At the ML-r2SCAN level, amorphous SiO2/HfO2 with a mixed-oxide dipole layer (75% Tb, 25% Ga) (remark: a learned potential made the glass; this method failed a lab check; the HfO2 is largely crystalline) shows a threshold shift of -0.321 V.
At the ML-r2SCAN level, BaSn4(PO4)6 (No. 9) shows a formation energy of -2.34 eV per atom.
At the ML-r2SCAN+rVV10 level, BaU2In2Ga2S6 (No. 99) shows a plasma frequency of 1.99 eV.
According to ML-r2SCAN+rVV10 with HSE06 band edges, tetragonal BaSrTi2O6(110) [perovskite (100)] covered by hexagonal Ti(10-10) (remark: this method failed a lab check) has an electron barrier of 0.15 eV.
At the ML-r2SCAN+rVV10 level, Na4SnTe4 (No. 19) (remark: without LO-TO splitting) shows a highest zone-center phonon frequency of 214 cm⁻¹.
At the ML-r2SCAN+U level, Ca4Sr2Mg2SnZrMo2O18 (Immm) shows an estimated band gap of 2.53 eV.
According to ML-r2SCAN+U, the (010) surface of In2TiNb12O33 (Cmmm) (from the bulk band edges) has an ionization potential of 5.93 eV.
At the ML-r2SCAN+rVV10 with HSE06 band edges level, orthorhombic Ca2SnO4(010) covered by monoclinic TaAs2(100) (remark: this method failed a lab check) shows an electron barrier of 0.98 eV.